Estimates, from a fitted model

For each compound: ML-estimated band gap [electron volts]; ML-estimated static dielectric constant; ML-estimated θ_D [K]
HgLiS3Sm is 2.6 16.4 220
KB4.8N0.2PbO9 is 3.2 9.3 350
AlBiO8V2 is 2.4 25.1 400
B3Co2O18P3Tb2 is 3.7 8.3 550
Br6Cs3Sm is 5.0 6.8 110
Cd0.9Mg0.1SiAs2 is 1.6 13.2 280
Mg0.95Ba0.05In2S4 is 2.6 12.4 280
Ag11NaO16V4 is 2.1 10.3 220
Ho2I3O18S3Sc is 4.1 8.8 290
Cu0.1Li0.9GaO2 is 3.1 8.9 520
CsGaMg2O4 is 5.1 8.8 420
GeTe1.75S2Cu2HgSe0.25 is 0.9 16.3 220
Br2Eu is 3.5 7.9 160
Zn2NCl0.2Br0.8 is 3.1 9.2 290
Mn0.03Cd0.97F2 (Fm-3m, cubic) is 6.5 8.0 320
Pc NaAsSe1.98S0.02 is 1.8 15.6 190
GaN0.9999C0.0001 is 3.4 9.4 640
Al2FeTe4 is 1.4 11.8 200
Mg0.95Zn0.05Al2S4 is 4.2 9.8 440
AsCdInTe is 0.68 13.2 190
Ge4Ir4Sn2Sr is 0.34 32.0 280
In4SnS7 is 2.0 28.2 230
Sb2Fe3Cl4O4 is 2.3 9.6 230
Cu0.1Ag1.9Ga2SeS3 is 2.4 8.9 240
As2CaO4 is 4.1 8.3 310
Cu1.6Zn1.25Ge0.882Si0.098Se4 is 1.5 11.5 270
BiO8P2Tm is 4.4 16.9 390
Ba1.6723Sr0.0517H2.447Cl (P-3m1, trigonal) is 3.2 10.1 250
Rb0.15Cs1.85ZnGe3S8 is 3.3 7.8 200
Er0.96Nd0.04CrO3 is 3.2 18.8 530
ClHgI is 3.1 12.1 100
BaCuScTe3 is 1.0 18.0 200